Machine-learning estimates, not calculations

crystal  symmetry  system  theory  result
SiC  -  interstitial Ta atom [+3], 4H  ML-predicted r2SCAN  migration barrier 2.33 eV
zircon, ZrSiO4  -  C in interstitial configuration [+4]  ML-HSE06  long-range migration barrier 1.62 eV
TaN  P-6m2  Cu_N with a neighbouring V_N, WC-type  ML-predicted r2SCAN  migration energy 4.19 eV
zinc-blende GaP  -  interstitial Br atom with charge +1  ML-estimated HSE06  migration energy 1.28 eV